ML-r2SCAN, against HSE06's band edges gives a Co dopant on a Si site in SiC (R3m) a defect's deepest level, from the nearer band edge of 1.2 eV.

ML-r2SCAN, against HSE06's band edges gives a B dopant on a Ge site in chalcopyrite MgGeAs₂ a defect's deepest level, from the nearer band edge of 0.21 eV.

ML-r2SCAN, against HSE06's band edges predicts that a Pd dopant on a Bi site in MgBi₂O₄ (P4₂/mbc) has a defect's deepest level, from the nearer band edge of 1.5 eV.

ML-r2SCAN, against HSE06's band edges predicts that a Cu dopant on an Al site in Al₄SrO₇ (C2/c) has a defect's deepest level, from the nearer band edge of 2.2 eV.

ML-r2SCAN+rVV10, against HSE06's band edges gives Al on Ni's site in NiO2 (P-3m1) a defect's deepest level, from the nearer band edge of 0.6 eV.

ML-r2SCAN+rVV10, against HSE06's band edges predicts that a B interstitial defect in CdMg₂SeS₂ (Cmc2₁) has a defect's deepest level, from the nearer band edge of 1.5 eV.

ML-r2SCAN, against HSE06's band edges predicts that a Pt dopant on a Si site in Zn₂SiO₄ (I-42d) has a defect's deepest level, from the nearer band edge of 2.1 eV.

ML-r2SCAN, against HSE06's band edges predicts that an Ag interstitial defect in HfAlGdSrO₆ (R3) has a defect's deepest level, from the nearer band edge of 1.9 eV.

ML-r2SCAN, against HSE06's band edges gives a B dopant on a Si site in Si₂OP₂ (Cmc2₁) a defect's deepest level, from the nearer band edge of 0.6 eV.

ML-r2SCAN, against HSE06's band edges gives an As dopant on a F site in Sr₂F₂Te₆ (P2₁/c) a defect's deepest level, from the nearer band edge of 0.32 eV.

ML-r2SCAN, against HSE06's band edges predicts that a S interstitial defect in Ga₅La₃O₁₂ (Ia-3d) has a defect's deepest level, from the nearer band edge of 2.3 eV.

ML-r2SCAN, against HSE06's band edges gives a Cd dopant on a Ga site in Al₃GaN₄ (Pm) a defect's deepest level, from the nearer band edge of 1.2 eV.

ML-r2SCAN+rVV10, against HSE06's band edges predicts that interstitial H in CdZnAs4 (P21/c) has a defect's deepest level, from the nearer band edge of 0.31 eV.

ML-r2SCAN, against HSE06's band edges gives a H interstitial defect in In₄GeS₄ (Pa-3) a defect's deepest level, from the nearer band edge of 0.34 eV.

ML-r2SCAN, against HSE06's band edges predicts that a Li dopant on a Sn site in SnBeAsP (Cc) has a defect's deepest level, from the nearer band edge of 0.33 eV.